interface of Si0.03125Ge0.96875 with Si0.875Ge0.125 grown on Si0.5Ge0.5(001) / ML-HSE06 + spin-orbit coupling (remark: this method failed a lab check) / conduction-band offset (Si0.875Ge0.125 minus Si0.03125Ge0.96875) -0.57 eV
SbRhF6 (C2/m, #12) / ML-r²SCAN+rVV10 / enthalpy of formation -2.03 eV atom⁻¹
Cu21Ru3Au2 (Fm-3m, #225) / ML-r2SCAN / enthalpy of formation 0.08 eV atom⁻¹
(100) RbAsCl4 surface (Pbcm, #57) / ML-r2SCAN / VBM depth below vacuum 6.80 eV
Pd in an hcp Co matrix (T = 600 K) / ML-r2SCAN / grain boundary segregation free energy -0.26 eV
amorphous arsenic-antimony-tellurium-sulfur (25 at.% As, 14 at.% Sb, 14 at.% Te and 47 at.% S) / ML-HSE06 (remark: a learned potential made the glass) / predicted band gap (tail states excluded) 2.02 eV
CsGeI3(11-20) [R3m] grown on NaErS2(10-14) [R-3m] / ML-r²SCAN+rVV10 with HSE06 band edges (remark: 4f levels left out) / valence-band offset (CsGeI3 minus NaErS2) 0.41 eV
ordered Sc8P3Se2.4S1.6N (R-3m, #166) / ML-r2SCAN / predicted bandgap 0.00 eV
TaON (C2/m, #12), N-site Ru, at the defect's most favorable μ limit / ML-r²SCAN with HSE06 band edges (remark: further charges may be stable) / formation energy (EF = Eg/2) 2.60 eV
Ca8Mn2Ga3Se14 (P-1, #2) / ML-r2SCAN / ε_inf 6.04
CePuCo2Sn2F16 (P21/c, #14) / ML-r²SCAN+rVV10 / hole eff. mass 48 m0
Cu3ZrO5 (P63/mmc, #194) / ML-r2SCAN / bulk modulus 151 GPa